LiPb<sub>2</sub>InS<sub>4</sub> [P1] by ML-r²SCAN+rVV10 and HSE06 → static dielectric constant ε<sub>0</sub> 36.6
Al<sub>3</sub>Co<sub>2</sub>O<sub>8</sub> [P-1] by ML-r²SCAN+U and r²SCAN+U+rVV10 → static dielectric constant ε<sub>0</sub> 11.7
K<sub>2</sub>NaLu<sub>2</sub>InF<sub>12</sub> [P321] by ML-r2SCAN → static dielectric constant ε<sub>0</sub> 6.54
LiScSi [F-43m] by ML-r2SCAN → static dielectric constant ε<sub>0</sub> 19.1
Ba<sub>3</sub>AlRhO<sub>6</sub> [R-3c] by ML-r2SCAN → static dielectric constant ε<sub>0</sub> 14.1
K2ZrAs2 [P2/c] by ML-r²SCAN+rVV10 → static dielectric constant ε<sub>0</sub> 12.5
K<sub>2</sub>B<sub>3</sub>N<sub>4</sub>H [P2<sub>1</sub>/c] by ML-r2SCAN → static dielectric constant ε<sub>0</sub> 6.9
GeSe [P2<sub>1</sub>2<sub>1</sub>2<sub>1</sub>] by ML-r2SCAN → static dielectric constant ε<sub>0</sub> 20.4
Ga<sub>3</sub>AsN<sub>3</sub>H<sub>3</sub> [Cmc2<sub>1</sub>] by ML-HSEsol → static dielectric constant ε<sub>0</sub> 7.5
Cs<sub>2</sub>AgTaS<sub>4</sub> [Fddd] by ML-HSEsol → static dielectric constant ε<sub>0</sub> 6.31
Ba<sub>3</sub>Ta<sub>2</sub>Nb<sub>2</sub>Ni<sub>3</sub>Se<sub>16</sub> [P4/nmm] by ML-r2SCAN → static dielectric constant ε<sub>0</sub> 14.0
Sr<sub>9</sub>Rh<sub>2</sub>Zn<sub>4</sub>O<sub>14</sub> [C2/m] by ML-r2SCAN → static dielectric constant ε<sub>0</sub> 14.1